Estimated by a model fitted to DFT

When a Th(111) (Fm-3m)/W5Si3(110) (I4/mcm) stack is calculated with ML-predicted r2SCAN+rVV10, the work of separation is 3.49 J/m². We ran ML-predicted r2SCAN+rVV10 on a MgCl2(0001) (P-3m1)/GaN(0001)B (P63mc) stack and found that its work of separation is 0.26 J/m². When the Al(111)–BaO(110) (rock salt type) interface is calculated with ML-predicted r2SCAN+rVV10 (remark: this method failed a lab check: a work of adhesion's change between two substrates), the work of separation is 1.44 J/m². When an Ir4Si5(001) (P21/m)/GeSe(100) (Pnma) stack is calculated with ML-predicted r2SCAN+rVV10 (remark: this method failed a lab check: work of separation), the work of separation is 1.18 J/m². When a Co(0001) (P63/mmc)/V(111) (Im-3m) stack is calculated with ML-predicted r2SCAN+rVV10, the work of separation is 4.7 J/m². When a Ta2Se3(10-1) (P21/m)/Ag2BaSnS4(001) (I222) stack is calculated with ML-predicted r2SCAN+rVV10 (remark: this method failed a lab check: work of separation), the work of separation is 0.37 J/m². We ran ML-predicted r2SCAN+rVV10 on P63/mmc V2AlC(0001) on Fd-3m MgSc2S4(110) (remark: this method failed a lab check: work of separation) and found that its work of separation is 2.01 J/m². We ran ML-predicted r2SCAN+rVV10 on the V(110)–SiC(110) (zinc blende structure) interface (remark: this method failed its lab check) and found that its work of separation is 4.48 J/m². When an YPt3(110) (Pm-3m)/BeTe(110) (F-43m) stack is calculated with ML-predicted r2SCAN+rVV10 (remark: this method failed a lab check: work of separation), the work of separation is 2.17 J/m². When a Ti5Si4(001) (P41212)/Ba2ZrO4(001) (I4/mmm) stack is calculated with ML-predicted r2SCAN+rVV10 (remark: this method failed a lab check: work of separation), the work of separation is 1.42 J/m². We ran ML-predicted r2SCAN+rVV10 on Fm-3m ErSb(100) on Pm-3m MgAu(110) and found that its work of separation is 1.2 J/m². We ran ML-predicted r2SCAN+rVV10 on a TiAl(001) (P4/mmm)/Si3Ge(112) (P-4m2) [diamond structure (110)] stack (remark: this method failed a lab check: work of separation) and found that its work of separation is 4.06 J/m².